{"formula": "Mg3Hg3Ge4O14", "sg": "I4/mmm", "xc": "ML-DD-r²SCANH with spin-orbit coupling", "DD-r2SCANH minimum direct gap minus fundamental gap [eV]": 0.047}